formula  functional  remark  n-SBH [eV]
hexagonal TaS2(0001) on top of wurtz-stannite Cu2CdSiS4(010)  ML-r2SCAN+rVV10 with HSE06 band edges  this method failed a lab check  1.85